Surrogate-model predictions

formula & theory & remark & work of separation [J/m²] \\
\hline
Y (0001)/HfN (001) stack & ML-r2SCAN+rVV10 & this method has passed no lab check, and failed one on pairs that react & 2.56 \\
RbPrSe2 (10-14) (R-3m) covered by Ru (10-10) (P6_3/mmc) & ML-r2SCAN+rVV10 & this method failed a lab check: work of separation & 1.8 \\
Fm-3m Au(110) on P63/mcm Y5Si3(10-10) & ML-r2SCAN+rVV10 & - & 3.51 \\
Au (001)/Ni2Si (210) stack & ML-r2SCAN+rVV10 & this method has passed no lab check, and failed one on pairs that react & 2.89 \\
KAuO2 (011) (Pmmm) covered by MoGe2 (001) (Pnma) & ML-r2SCAN+rVV10 & this method failed a lab check: work of separation & 1.8 \\
Co2MnSi (110) (Fm-3m) covered by W (111) (Im-3m) & ML-r2SCAN+rVV10 & - & 4.41 \\
Li2CN2 (100) (I4/mmm) covered by Cu (110) (Fm-3m) & ML-r2SCAN+rVV10 & this method failed a lab check: work of separation & 0.85 \\
Fm-3m Au(100) on C2/m HgCdO2(11-1) & ML-r2SCAN+rVV10 & this method failed a lab check: work of separation & 1.24 \\